To the reader: each result here is what a machine-learned model estimates the named functional would give, not a calculation or measurement. Some random noise has been added.

For one Ti atom in an interstitial position immediately neighbouring the C_i defect in β-Si3N4, ML-HSE06 gives the neutral-state binding energy as 3.8 eV.
According to ML-HSE06, the binding energy (neutral pair relative to its separate neutral parts, positive if bound) for O on the N sublattice adjacent to Mn substituting for B in cubic BN equals 0.64 eV.
If you need the neutral binding energy (referenced to the two isolated neutral defects, positive if pairing is favoured) for an extra Ag atom between lattice sites as a nearest neighbour of one Mo atom in an interstitial position in litharge-type SnO, ML-HSE06 gives -0.4 eV.
The short answer is that the ML-HSE06 pair stabilization energy (energy saved by combining two neutral defects into a neutral complex) for a complex of vanadium on the La sublattice and W at an interstitial site at nearest-neighbour separation in hexagonal La2O3 is about 3.2 eV.
[ML-HSE06] The pairwise binding energy for the Sn_Zn substitutional defect paired with a single Sb atom replacing Se at nearest-neighbour distance in zinc-blende ZnSe (remark: all defects neutral) is 2.9 eV.
The value we adopt for the ML-HSE06 neutral-pair binding energy (positive when the pair is more stable than its separate neutral parts) of an added H atom on top of the layer immediately neighbouring Re on the Mo sublattice in monolayer MoS2 is 1.43 eV.
For the pair stabilization energy (energy saved by combining two neutral defects into a neutral complex) for InP with a single Ti interstitial sitting right next to a single Zr atom replacing In, the ML-HSE06 value is 1.1 eV.
Note that the ML-HSE06 pairing energy (isolated neutral defects minus neutral pair, positive if bound) for an interstitial W atom as a nearest neighbour of the B interstitial in zinc-blende CdTe is 3.8 eV.
Going by ML-HSE06, the binding energy (cost of moving the two defects far apart, all species neutral) for the centre in zinc-blende ZnSe resulting from the capture of an interstitial Mn atom by a vacancy left by a missing Zn atom should be about 4.4 eV.
Going by ML-HSE06, the binding energy for a defect pair in HfZrO4 (Pc) with a single Ti interstitial next to Ti at a site normally held by Zr (remark: all defects neutral) should be 2.0 eV.
Note that the ML-HSE06 pair binding strength (energy by which the neutral pair lies below its separate neutral constituents) for substitutional Sn on the Hf site adjacent to interstitial Ti in polar orthorhombic HfO2 is 1.25 eV.
The ML-HSE06 data give the neutral-pair binding energy for one Zr atom in an interstitial position next to one Cu atom in an interstitial position in rutile SnO2 as 0.0 eV.
This section concerns BAs with Ni occupying one B site sitting right next to the Ag interstitial, whose neutral-pair binding energy in ML-HSE06 is about 1.90 eV.
For the binding energy (cost of moving the two defects far apart, all species neutral) for an interstitial Cu atom with Be occupying one Si site as its nearest neighbour in α-quartz SiO2, the ML-HSE06 value is about 7.0 eV.
System: substitutional N on the O site next to Sn at a site normally held by La in hexagonal La2O3 (remark: all defects neutral); functional: ML-HSE06; defect-defect binding energy: about 3.6 eV.
The ML-HSE06 data give the binding energy (neutral pair relative to its separate neutral parts, positive if bound) for the 1NN complex of Na at an interstitial site with the Ni-on-Si substitution in 4H-SiC as about 3.3 eV.
